Estimates, from a fitted model

For each compound: ML-estimated band gap energy [eV]; ML-estimated bulk modulus [gigapascals]; ML-estimated melting point [K]; ML-estimated Young modulus [GPa]
BaGeSe₄Mn = 2.09, 31.6, 1233, 40.3
Tb₀.₄EuBi₀.₆W₂O₉ = 3.58, 109, 1568, 124
Ba₃Ho₂(AsS₄)₄ = 2.48, 31.5, 1148, 41.4
La₄.₈Pr₀.₂Cu₆.₃₃S₇O₄ = 2.15, 84, 1559, 105
TlCr₅Te₈ = 0.18, 43.7, 1216, 58
Al₄SiO₈ = 8.10, 185, 2072, 263
Sm₃TaO₇ = 4.34, 143, 2465, 197
RuSeO = 1.18, 201, 1599, 275
ZrSb₂O₆ = 3.36, 120, 1653, 163
Zn₀.₇Mg₀.₃Ga₂O₄ = 4.63, 191, 1923, 211
K2NaZn4Ga3O10 = 3.72, 86, 1523, 91
KCr(SeO₃)₂ = 3.07, 38.7, 1143, 55
CeMo₂O₈ = 2.79, 48.8, 1211, 66
Tb2ZrS5 = 1.60, 89, 1849, 115
K₃Pb₈S₆ = 0.83, 23.4, 846, 29.6
K₃Y₂B₃O₉ = 5.75, 67, 1561, 87
C₃H₁₅Ga₉S = 3.71, 23.6, 552, 31.4
CsGa₃Se₅ = 2.72, 22.0, 1152, 34.3
CaPrNiSe₃ (Pnma, no. 62) = 1.05, 58, 1492, 74
Rb₀.₉K₀.₁YS₂ (R-3m, no. 166) = 3.98, 45.9, 1858, 71
Eu₂NCl₃ = 2.16, 52, 1206, 59
Mg6Ti3SnTeO13 = 2.52, 126, 1728, 170
Cu3NbS3.12Se0.88 (P-43m) = 2.42, 44.7, 1370, 65
Li2EuSiS4 = 2.68, 46.0, 1358, 64
LiNO₂ = 3.13, 25.7, 524, 38.3
P₂O₀.₇₅S₂.₂₅ = 3.02, 11.3, 503, 21.0
Na3Cr2PS10 = 1.67, 22.7, 857, 29.7
CdH₅C₆S₂N₅ = 3.81, 11.0, 475, 14.3
K₅.₆Li₂.₄N₂Se (I4₁md, no. 109) = 1.50, 22.9, 812, 28.5
EuCs₂GeSe₄ = 2.03, 20.2, 1174, 25.5
AgGa0.9In0.1S2 = 2.59, 64, 1226, 55
K₀.₈Na₀.₂AlO₂ = 6.17, 73, 1662, 95